Estimates, from a fitted model

ML-estimated ΔH_f [eV/atom]:
PtZr0.1Ti0.9O4: -1.93
BiSeCl: -0.67
LaV0.25Al0.75O3: -3.58
Dy1.42La0.58Zr2O7: -3.85
Rb4CuCl6: -1.85
BrTe: -0.25
Te0.05Zr0.95Br2.87: -1.61
CaSr(SiO3)2: -3.41
K2Co6O7: -1.39
Nd2Eu4Si4O17: -3.48
MgZr2Se5: -1.52
Zn2FO3 (P21/c, No. 14): -1.46
Ba3Sn4: -0.70
Zr3.5Ge0.5: -0.37
RbAlBr4: -1.69
LaAl0.2Ni4.8: -0.28
Cr3Sn2C3O13: -1.83
Cu2TiS4: -0.81
Si2Au: -0.03
In7Se10: -0.61
LaIn5Pd2: -0.62
BaH4SO6: -1.75
Na3Li9In2O9: -1.98
Ge3BiSbTe3Se6: -0.25